Approximate values: calculated results with some random noise added.

We report the approximate r²SCAN+rVV10 with HSE06 band edges valence band offset ΔE_v (positive if lower in MgGeO3) for MgGeO3(110) (C2/c) with an In2Ge2O7(010) (C2/m) overlayer as about 0.21 eV.
Evaluating the barrier to long-range migration in three dimensions for Fe hopping between interstitial positions in boron nitride (F-43m, #216, zinc-blende, charge state +2) (remark: At the highest saddle the closed shell isn't the lowest electronic state) with approximate DFT-r2SCAN gives 3.44 eV.
For the E_CBM - E(2-/4-) of a defect pair of Ga replacing Hf and La replacing Zr in HZO (Pc, #7, modeled as an ordered alloy) (remark: some electrons of Ga_Hf–La_Zr(-4) may be the host's own; the host may rearrange around Ga_Hf–La_Zr(-4)), approximate DFT-HSE06 yields 0.04 eV.
If you need the metastable E_CBM - E(3+/2+) for a defect pair of Mg replacing Ti and N replacing O in anatase titanium dioxide, approximate DFT-HSE06 gives 2.0 eV.
The entry for GaN(10-10) (P6_3mc) with a LaCuOSe(101) (P4/nmm) overlayer records the approximate r²SCAN+rVV10 with HSE06 band edges valence band offset ΔE_v (positive if lower in GaN) as about 1.2 eV.
What does approximate DFT-r2SCAN give for the E(0/2-) - E_VBM of Lu on Hf's site next to Lu on Hf's site in monoclinic HfO2 (P21/c) (remark: the host may rearrange around Lu_Hf–Lu_Hf(0))? 0.42 eV.
The approximate r²SCAN+rVV10 with HSE06 band edges prediction for the valence band offset ΔE_v (positive if lower in MgMoN2) of Cmcm Ta3N5(001) on P63/mmc MgMoN2(0001) is -2.3 eV.
The entry for diffusion of O-site N via O vacancies in aluminum oxide (C2/m, #12, θ-phase, charge state -1) (remark: At the highest saddle the closed shell isn't the lowest electronic state) records the approximate DFT-HSE06 highest TS energy among impurity hops as 3.8 eV.
According to approximate DFT-HSE06, the E_CBM - E(1+/0) for P on C's site next to interstitial H in C (Fd-3m) equals about 3.5 eV.
Question: For the Si0.875Ge0.03125Sn0.09375/Si interface, strained to Si (110), what is the conduction band offset ΔE_c (positive if lower in Si0.875Ge0.03125Sn0.09375) in approximate HSE06 + spin-orbit coupling? Answer: about 0.39 eV.
The approximate DFT-HSE06 result for the metastable E_CBM - E(5+/4+) of a defect pair of Ca replacing Ga and P replacing N in wurtzite gallium nitride (remark: Ca_Ga–P_N(+5) can rearrange into a lower defect; Ca_Ga–P_N(+5) may not be converged; Ca_Ga–P_N can rearrange into a lower defect) is about 2.4 eV.
Density functional theory with approximate DFT-r2SCAN puts the interfacial segregation energy (Ge bulk reference) for Si_Ge at the GaAs/Ge(110) heterointerface (1.46 x 10^14 cm^-2) at -0.04 eV.
The approximate HSE06 + spin-orbit coupling prediction for the valence band offset ΔE_v (positive if lower in InSb) of In0.5Al0.125Ga0.375Sb/InSb on InAs0.3125Sb0.6875(001) is about -0.25 eV.
Entry for K3P(0001) (P6_3/mmc) with a Ta2O5(100) (C2/c) overlayer: approximate r²SCAN+rVV10 with HSE06 band edges valence band offset ΔE_v (positive if lower in K3P) = -4.04 eV.
